Surrogate-model predictions

cubic PrB$_6$(111)/cubic ScAl$_3$(110) interface by estimated r2SCAN+rVV10 → W$_{sep}$ 1.85 J m-2
C15 YNi$_2$(110)/monoclinic TaSb$_2$(10$\bar{1}$) interface by estimated r2SCAN+rVV10 → W$_{sep}$ 2.41 J m-2
orthorhombic Sr$_2$PdO$_3$(001)/cubic CaO(100) interface by estimated r2SCAN+rVV10 → W$_{sep}$ 1.1 J m-2
monoclinic Ni$_3$Sn$_4$(100)/triclinic HfZrO$_4$(101) [baddeleyite (-101)] interface by estimated r2SCAN+rVV10 (remark: this method failed a lab check: work of separation) → W$_{sep}$ 1.27 J m-2
cubic LaS(100)/rhombohedral B$_{13}$C$_2$(01$\bar{1}$5) interface by estimated r2SCAN+rVV10 → W$_{sep}$ 2.89 J m-2
C15 MgCu$_2$(111)/A15 Nb$_3$Te(111) interface by estimated r2SCAN+rVV10 → W$_{sep}$ 3.17 J m-2
hexagonal AuSn(10$\bar{1}$1)/hexagonal BaAgSb(0001) interface by estimated r2SCAN+rVV10 (remark: this method failed a lab check: work of separation) → W$_{sep}$ 1.09 J m-2
hexagonal LiO(0001)/tetragonal AgGaSe$_2$(103) interface by estimated r2SCAN+rVV10 → W$_{sep}$ 0.58 J m-2
Ta-terminated Ta$_2$N(10$\bar{1}$1)–RuAl(110) interface by estimated r2SCAN+rVV10 (remark: this method has passed no lab check, and failed one on pairs that react) → W$_{sep}$ 4.57 J m-2
rhombohedral Bi(0001)/rhombohedral YI$_3$(0001) interface by estimated r2SCAN+rVV10 (remark: this method failed a lab check: work of separation) → W$_{sep}$ 0.27 J m-2
tetragonal Ga$_2$Te$_5$(100)/orthorhombic Ag$_2$BaSnS$_4$(010) interface by estimated r2SCAN+rVV10 → W$_{sep}$ 0.62 J m-2
cubic Ir(100)/cubic GaAs(110) interface by estimated r2SCAN+rVV10 (remark: this method failed a lab check: work of separation) → W$_{sep}$ 3.61 J m-2